Na4ScTaO6 (C2, #5), temp. 300 K by ML-r2SCAN => phonon thermal diffusivity Dph 1.58 mm²/s
Zn2Be3Te5 (P21), at 300 K by ML-r2SCAN => phonon thermal diffusivity Dph 10.2 mm²/s
copper cadmium germanium sulfide (Pmn21, #31), temp. 300 K by ML-r2SCAN => phonon thermal diffusivity Dph 2.35 mm²/s
CuAlTeS (Cc), at 300 K by ML-r2SCAN => phonon thermal diffusivity Dph 4.0 mm²/s
ZnInAlTe2Se2 (P1, #1), temp. 300 K by ML-r²SCAN+rVV10 => phonon thermal diffusivity Dph 4.0 mm²/s
NaBiPd2O4 (P4/nmm, #129), temp. 300 K by ML-r2SCAN => phonon thermal diffusivity Dph 4.8 mm²/s
MgBe3Se4 (P-43m, #215), temp. 300 K by ML-r2SCAN => phonon thermal diffusivity Dph 15.7 mm²/s
Y6WO12 (R-3, #148), temp. 300 K by ML-r2SCAN => phonon thermal diffusivity Dph 1.95 mm²/s
CaSmLu3Sn2O11 (P2/m), at 300 K by ML-r2SCAN => phonon thermal diffusivity Dph 1.10 mm²/s
Rb2Cu2Si8O19 (P21/m, #11), temp. 300 K by ML-r2SCAN => phonon thermal diffusivity Dph 0.78 mm²/s
HgAu2O(CO3) (P1, #1), temp. 300 K by ML-r²SCAN+rVV10 => phonon thermal diffusivity Dph 0.73 mm²/s
Na3Zn2SbO6 (C2/m, #12), temp. 300 K by ML-r2SCAN => phonon thermal diffusivity Dph 1.68 mm²/s
InGa2CoS6 (C2/c, #15), temp. 300 K by ML-r2SCAN => phonon thermal diffusivity Dph 2.18 mm²/s
manganese orthotellurate (R-3, #148), temp. 300 K by ML-r²SCAN+U => phonon thermal diffusivity Dph 1.46 mm²/s
Na2AuB5O9 (P212121, #19), temp. 300 K by ML-r2SCAN => phonon thermal diffusivity Dph 0.63 mm²/s
Na6ZnS4 (P63mc, #186), temp. 300 K by ML-r²SCAN+rVV10 => phonon thermal diffusivity Dph 0.86 mm²/s